At the ML-HSE06+SOC level, an Al0.9375Ga0.0625As0.5625P0.4375/AlP heterostructure, pseudomorphic on GaAs(001) (remark: this method failed a lab check) shows a hole barrier from the first layer into the second of 0.2 eV.
According to ML-r²SCAN, K3Rb2OsO6 (space group P1) has a formation energy of -1.5 eV per atom.
At the ML-r²SCAN+rVV10 level, Fm-3m LiF(100) on P-4m2 Si3Ge(210) [diamond structure (310)] (remark: this method failed a lab check) shows a work of separation of 0.3 J/m².
At the ML-HSE level, a Sm-for-Ge substitution in monoclinic BaGeO3 (barium germanate) (space group C2/c) (remark: further charges may be stable; 4f levels left out) shows a transition level above valence band (+1/0) of 1.1 eV.
According to ML-HSE06 on a learned potential's paths, interstitial selenium diffusion in ordered MgTe0.875Se0.125 (space group F-43m) (path: the easiest) has a migration barrier of 0.6 eV.
At the ML-r²SCAN level, NaCdAsO4 (space group Pnma) shows an electron effective mass of 0.4 electron masses.
According to ML-r²SCAN, BaZnAsF (space group P4/nmm) has an estimated band gap of 0.6 eV.
At the ML-r²SCAN+rVV10 level, a Sn(100)/TiAl(101) junction (remark: this method failed a lab check) shows a work of separation of 2.1 J/m².
At the ML-r²SCAN level, BiCuO3 (space group Pnma) shows an electron effective mass of 1.9 electron masses.
At the ML-r²SCAN+rVV10 with HSE06 band edges level, the Bi(0001)/single-layer MoTe2 junction (remark: this method failed a lab check) shows an electron barrier of 0.3 eV.
At the ML-r²SCAN level, an amorphous SiO2–HfO2 dielectric stack incorporating a layer of Lu–In–O with cation fractions of 50% Lu and 50% In (remark: a learned potential made the glass; this method failed a lab check; the HfO2 is largely crystalline) shows a threshold shift of -0.17 V.
According to ML-r²SCAN, Zn5O4 (space group Cm) has an estimated band gap of 0.0 eV.